Estimated by a model fitted to DFT

Q: What does ML-estimated DFT-HSE06 give for a defect pair of substitutional phosphorus on the hafnium site and a vacancy on the hafnium sublattice in monoclinic hafnium oxide (space group P2₁/c) (remark: shallow levels aren't counted)?
A: The trap level Et − Ev (3−/5−) is 4.96 eV.

Task: estimate the ML-estimated DFT-HSE06 result for vanadium (V, which isn't a vacancy) on C's site next to interstitial C in 4H-SiC (space group P63mc) (remark: shallow levels aren't counted).
Answer: trap level Et − Ev (3+/2+) 0.53 eV